Within ML-r²SCAN+rVV10 with HSE06 band edges, a C (110) [Fd-3m]/CsO (011) [Immm] stack is found to have an Ev(C) - Ev(CsO) of -1.30 eV.

The (310) surface of MnNiAl (P42/mnm) was studied in ML-r2SCAN, where its electron work function equals 4.35 eV.

WTi2Sr2O8 (Ibam) was studied in ML-HSE06 (remark: without LO-TO splitting), where its ω_max(Γ) equals 823 1/cm.

the junction between β-In0.25Al0.75GaO3 and β-Ga0.5Al1.5O3 (substrate: β-Ga2O3(010)) was studied in an ML model of a dielectric-dependent hybrid + spin-orbit coupling (remark: this method failed a lab check), where its Ec(β-Al1.5Ga0.5O3) - Ec(β-Al0.75In0.25GaO3) equals 0.95 eV.

a crystalline Nb3Ti gate electrode on HfO2 was studied in ML-r2SCAN (remark: a learned potential made the glass; this method failed a lab check), where its Φm,eff equals 3.73 eV.

Mo3B2 (P21/m) was studied in ML-r2SCAN, where its estimated band gap equals 0.00 eV.

Within ML-r²SCAN with HSE06 band edges, Sn vacancy in Mg2SnSiP4 (Fmmm) (remark: further charges may be stable) is found to have an ε(1+/0) − Ev of 0.88 eV.

A neutral V_{Cu} center in Cu2Sr2GeSe3S2 (P-1) (Cu-rich regime) was studied in ML-r2SCAN, where its formation energy E_f equals 0.40 eV.

TaCuGeTe4 (I-4) was studied in ML-r²SCAN+rVV10, where its average lattice thermal conductivity κL at 300 K without isotope scattering (Boltzmann transport equation, r2SCAN) equals 2.65 W/mK.

S in Cu at 400 K was studied in ML-r2SCAN, where its free energy change per solute atom on segregation from the bulk to grain boundaries equals -1.04 eV.

Within ML-r2SCAN, Fe5O4Ru (P4/mmm) is found to have a G-modulus of 61 GPa.

the junction between In0.0625Al0.9375As0.3125Sb0.6875 and Zn0.9375Mg0.0625S0.3125Se0.6875 (substrate: InP(001)) was studied in ML-HSE06 + spin-orbit coupling (remark: this method failed a lab check), where its Ec(Zn0.9375Mg0.0625S0.3125Se0.6875) - Ec(In0.0625Al0.9375As0.3125Sb0.6875) equals -0.44 eV.

the HfAl3–Ge (111) interface was studied in ML-r²SCAN with HSE06 band edges (remark: this method failed a lab check), where its n-type Schottky barrier height equals 0.52 eV.

An O_{i} center in Bi2ZnO6 (P-31m) was studied in ML-HSE06 (remark: further charges may be stable), where its ε(1+/0) − Ev equals 1.40 eV.

ErAu2 on Ga2AsP(001) was studied in ML-r2SCAN, where its interface energy E_int equals 0.37 J/m2.

Within ML-r2SCAN, PtGa2 on Si(001), with segregated W is found to have an interface energy E_int of 1.00 J/m2.

Within ML-r2SCAN, an AlBa gate electrode on Al2O3 (remark: a learned potential made the glass; this method failed a lab check) is found to have a Φm,eff of 3.26 eV.

Within ML-r2SCAN, amorphous Sr53Si44Ta3 oxynitride with 34% N (remark: a learned potential made the glass) is found to have an energy of formation of -2.47 eV per atom.

Within an ML model of the study of adsorption in HSE06+D4 (starting from r²SCAN's structures), the (110) surface of Ta2MnNbCr2FeB (Fm-3m) is found to have a ΔE_N* (HSE06+D4) of -2.86 eV.

Within ML-HSE06, a N_{O} center in lanthanum indium oxide (LaInO3) (Pnma) (remark: further charges may be stable) is found to have an ε(1+/0) − Ev of 1.42 eV.

HfScBeNdO6 (P21) was studied in ML-r2SCAN (remark: 4f levels left out), where its estimated band gap equals 5.01 eV.

amorphous Fe96Si4 oxide was studied in ML-r²SCAN+rVV10 (remark: a learned potential made the glass), where its E equals 100 GPa.

Ca3La3Ag2 (C222) was studied in ML-r2SCAN, where its formation enthalpy equals -0.12 eV per atom.

amorphous Bi oxide was studied in ML-r²SCAN+rVV10 (remark: a learned potential made the glass), where its E equals 39.2 GPa.

Within ML-HSE06, the (101) surface of Li2SrCu2N2 (I41/amd) (from the bulk band edges) is found to have an IP of 2.71 eV.

Tc3Co2In4Sc7 (P-31m) was studied in ML-r2SCAN, where its free-carrier plasma frequency equals 2.38 eV.

Within ML-HSE06 with spin-orbit coupling where it matters, averaged at 300 K, over all directions, Ca4As2S (P-62c) (carriers: holes) is found to have a HSE06 mean hole effective mass mh* of 0.51 m_e.

the Ti2In5–3C-SiC (110) interface was studied in ML-r2SCAN, where its interface energy E_int equals 2.06 J/m2.

Dilute-limit V incorporation in elemental tin (Sn) (P63/mmc) was studied in ML-r2SCAN, where its heat of solution ΔH_sol from the pure element equals 1.44 eV.

the junction between In0.5Ga0.5As0.5Sb0.5 and Ga0.125In0.875P (substrate: InP(110)) was studied in ML-HSE06 + spin-orbit coupling (remark: this method failed a lab check), where its Ec(In0.875Ga0.125P) - Ec(In0.5Ga0.5As0.5Sb0.5) equals -0.10 eV.

Within ML-r²SCAN+U+rVV10, Fe3RbKHBr12 (P3) is found to have a hole mass of 8.7 m_e.

Within ML-r2SCAN, Ta2SiNi2Au3C3 (I4/mmm) is found to have an estimated band gap of 0.00 eV.